Predictions of a model fitted to DFT for materials that may not exist (not first-principles results)

According to ML-HSE06 + spin-orbit coupling, CdS0.25Se0.75/In0.1875Al0.8125As on GaSb(001) (remark: this method failed a lab check) has a conduction-band edge of In₀.₁₈₇₅Al₀.₈₁₂₅As above that of CdS₀.₂₅Se₀.₇₅ of 0.7 eV. At the ML-r2SCAN meta-GGA level, ScAu2 (I4/mmm) shows a room-temperature resistivity of 10 micro-ohm cm. According to ML-RPBE, V₃TiGe₃O₁₅(102) (Pmmm) has a ΔE_O (RPBE) of 2.2 eV. According to ML-r2SCAN+rVV10, ZnMg₂As₂ (P3m1) has a bulk modulus of 63 GPa.